These calculated values have been blurred a little, so none is exact

Si2N2O (space group Cmc21), C on N's site next to N on O's site by approximate DFT-HSE06 => binding energy (positive if they attract) (C_N(0) + N_O(-1) → C_N–N_O(-1)) -0.15 eV
hexagonal lanthanum sesquioxide (space group P-3m1, No. 164), yttrium-vacancy pair (Y_La–V_La) by approximate DFT-HSE06 (remark: the host may rearrange around Y_La–v_La(-1); the host may rearrange around v_La(-1)) => binding energy (positive if they attract) (Y_La(0) + v_La(-1) → Y_La–v_La(-1)) 0.25 eV
4H-carborundum, boron-chlorine pair (B_C–Cl_C) by approximate DFT-HSE06 => binding energy (positive if they attract) (B_C(-1) + Cl_C(0) → B_C–Cl_C(-1)) 0.4 eV
elemental silicon-I, vacancy-fluorine pair (V_Si–F_i) by approximate DFT-HSE06 (remark: the host may rearrange around v_Si(-2)) => binding energy (positive if they attract) (Fermi level at the conduction band's bottom) 1.68 eV
wurtzite zinc monoxide, silver-tin pair (Ag_Zn–Sn_Zn) by approximate DFT-HSE06 => binding energy (positive if they attract) (Fermi level at the conduction band's bottom) 0.85 eV
monoclinic HfO2 (space group P21/c), La on Hf's site next to a vacancy of O by approximate DFT-HSE06 => binding energy (positive if they attract) (La_Hf(-1) + v_O(0) → La_Hf–v_O(-1)) 0.2 eV
ordered Hf0.5Zr0.5O2 (space group Pc, No. 7), fluorine-magnesium pair (F_O–Mg_Hf), an ordered alloy by approximate DFT-HSE06 => binding energy (positive if they attract) (F_O(+1) + Mg_Hf(-2) → F_O–Mg_Hf(-1)) 0.72 eV
ZB indium monophosphide, magnesium-tin pair (Mg_In–Sn_In) by approximate DFT-HSE06 => binding energy (positive if they attract) (Mg_In(-1) + Sn_In(+1) → Mg_In–Sn_In(0)) 0.32 eV
rutile SnO2 (space group P42/mnm), F on O's site next to Ta on Sn's site by approximate DFT-HSE06 => binding energy (positive if they attract) (Fermi level at the valence band's top) -0.84 eV
InGaZnO4 (indium gallium zinc oxide) (space group P2/m, No. 10), gallium-vacancy pair (Ga_Zn–V_In), an ordered alloy by approximate DFT-HSE06 (remark: Ga_Zn–v_In can rearrange into a lower defect) => binding energy (positive if they attract) (Ga_Zn(+1) + v_In(-2) → Ga_Zn–v_In(-1)) 0.93 eV
wurtzite beryllium monoxide, boron-fluorine pair (B_Be–F_O) by approximate DFT-HSE06 (remark: B_Be–F_O can rearrange into a lower defect) => binding energy (positive if they attract) (B_Be(-1) + F_O(0) → B_Be–F_O(-1)) 2.31 eV
alpha-quartz silicon(IV) oxide (space group P3221, No. 154), zirconium-fluorine pair (Zr_Si–F_i) by approximate DFT-HSE06 (remark: Zr_Si–F_i can rearrange into a lower defect; F_i can rearrange into a lower defect) => binding energy (positive if they attract) (between neutral defects) 1.09 eV
zircon (ZrSiO4), nitrogen-phosphorus pair (N_O–P_Si) by approximate DFT-HSE06 => binding energy (positive if they attract) (Fermi level at mid-gap) 0.93 eV
wurtzite gallium mononitride (space group P63mc, No. 186), cadmium-phosphorus pair (Cd_Ga–P_N) by approximate DFT-HSE06 (remark: Cd_Ga–P_N(+5) can rearrange into a lower defect; Cd_Ga–P_N(+5) may not be converged; Cd_Ga–P_N can rearrange into a lower defect) => binding energy (positive if they attract) (Cd_Ga(+1) + P_N(+1) + 3 h⁺ → Cd_Ga–P_N(+5)) 3.34 eV
anatase titanium(IV) oxide (space group I41/amd, No. 141), yttrium-yttrium pair (Y_Ti–Y_Ti) by approximate DFT-HSE06 (remark: the host may rearrange around Y_Ti–Y_Ti(+2); the host may rearrange around Y_Ti(+1)) => binding energy (positive if they attract) (Y_Ti(+1) + Y_Ti(+1) → Y_Ti–Y_Ti(+2)) -0.13 eV
tetragonal SrTiO3 (space group I4/mcm), vacancy of O next to a vacancy of Ti by approximate DFT-HSE06 (remark: sensitive to the host's soft mode; the perfect host can distort, which the reference lacks; the host may rearrange around v_O–v_Ti(+1); the host may rearrange around v_Ti(-1); v_Ti can rearrange into a lower defect) => binding energy (positive if they attract) (v_O(+2) + v_Ti(-1) → v_O–v_Ti(+1)) 1.61 eV